Machine-learning estimates, not calculations

| compound | symmetry | system | method | migration barrier [eV] |
|---|---|---|---|---|
| hexagonal boron nitride | P63/mmc, no. 194 | interstitial Cr (Cr_i) diffusion, +1 charge state | ML-predicted r²SCAN | 0.31 |
| rutile titanium(IV) oxide | P42/mnm, no. 136 | vacancy-mediated As diffusion on the Ti sublattice, -3 charge state | surrogate r²SCAN | 1.93 |
| zinc-blende gallium(III) antimonide | F-43m, no. 216 | interstitial Ge (Ge_i) diffusion, neutral | ML-predicted r²SCAN | 0.68 |
| MgO | Fm-3m | Cl migration by the vacancy mechanism, rock-salt, on O's site, paired with a vacancy of O, charge +3 | ML-estimated r²SCAN | 2.19 |
| β-trisilicon tetranitride | P63/m, no. 176 | interstitial Y (Y_i) diffusion, +1 charge state | ML-estimated HSE | 0.35 |
| 3C-carborundum | F-43m, no. 216 | interstitial P (P_i) diffusion, +2 charge state | estimated r²SCAN | 2.16 |
| bcc wolfram | Im-3m, no. 229 | vacancy-mediated Te diffusion on the W sublattice | ML-predicted r²SCAN | 2.34 |
| monoclinic hafnium(IV) oxide | P21/c, no. 14 | interstitial Cu (Cu_i) diffusion, -1 charge state | estimated HSE | 2.05 |
| ZnS | F-43m | Hf migration by the vacancy mechanism, zinc-blende, on Zn's site, paired with a vacancy of Zn, charge -1 | estimated r²SCAN | 1.66 |
| fluorite-type nickel disilicide | Fm-3m, no. 225 | vacancy-mediated Ti diffusion on the Si sublattice | surrogate r²SCAN | 1.78 |
| tetragonal zirconium(IV) oxide | P42/nmc, no. 137 | interstitial Na (Na_i) diffusion, +1 charge state | surrogate r²SCAN | 1.95 |
| Sc2O3 | Ia-3 | F migration by the interstitial mechanism, bixbyite, charge -1 | surrogate HSE | 1.39 |
| ordered zinc-blende GaInAs2 | P-4m2, no. 115 | interstitial Li (Li_i) diffusion, +1 charge state | estimated r²SCAN | 0.47 |
| ordered crystalline indium gallium zinc oxide | P2/m, no. 10 | interstitial Pt (Pt_i) diffusion, neutral | ML-predicted r²SCAN | 1.17 |
| zinc-blende cadmium(II) telluride | F-43m, no. 216 | interstitial W (W_i) diffusion, neutral | ML-predicted r²SCAN | 0.94 |
| zinc-blende ZnSe | F-43m, no. 216 | interstitial Ru (Ru_i) diffusion, +2 charge state | surrogate r²SCAN | 1.13 |
| wurtzite gallium mononitride | P63mc, no. 186 | interstitial Fe (Fe_i) diffusion, +3 charge state | ML-r²SCAN | 1.65 |
| CoSi2 | Fm-3m | W migration by the vacancy mechanism, fluorite-type, on Si's site, paired with a vacancy of Si | surrogate r²SCAN | 2.35 |
| Al2O3 | R-3c | Te migration by the vacancy mechanism, corundum, on O's site, paired with a vacancy of O, charge +1 | ML-estimated r²SCAN | 4.06 |
| ZnO | P63mc | In migration by the vacancy mechanism, wurtzite, on Zn's site, paired with a vacancy of Zn, charge -1 | ML-predicted HSE | 1.35 |
| HfSiO4 | I41/amd | W migration by the interstitial mechanism, zircon-type, charge +3 | ML-predicted r²SCAN | 1.01 |
| Ge | Fd-3m | Cr migration by the vacancy mechanism, diamond-cubic, on Ge's site, paired with a vacancy of Ge, charge -2 | ML-predicted r²SCAN | 1.19 |
| C54 titanium disilicide | Fddd, no. 70 | vacancy-mediated Mn diffusion on the Si sublattice | ML-r²SCAN | 1.3 |
| Si | Fd-3m | Bi migration by the vacancy mechanism, diamond-cubic, on Si's site, paired with a vacancy of Si, charge -2 | ML-estimated HSE | 1.84 |
| bixbyite diindium trioxide | Ia-3, no. 206 | interstitial I (I_i) diffusion, +1 charge state | ML-predicted HSE | 1.36 |
| rock-salt tantalum(IV) carbide | Fm-3m, no. 225 | vacancy-mediated Ge diffusion on the Ta sublattice | estimated r²SCAN | 4.36 |
| α-quartz germanium(IV) oxide | P3121, no. 152 | interstitial Fe (Fe_i) diffusion, neutral | ML-predicted r²SCAN | 0.4 |
| Cu2O | Pn-3m | Ar migration by the interstitial mechanism, cuprite, charge 0 | ML-predicted r²SCAN | 0.36 |
| bcc molybdenum | Im-3m, no. 229 | vacancy-mediated F diffusion on the Mo sublattice | estimated r²SCAN | 1.19 |
| zinc-blende gallium monoarsenide | F-43m, no. 216 | interstitial Co (Co_i) diffusion, neutral | ML-predicted HSE | 0.27 |
| SiO2 | P3221 | Lu migration by the interstitial mechanism, α-quartz, charge +1 | surrogate r²SCAN | 0.56 |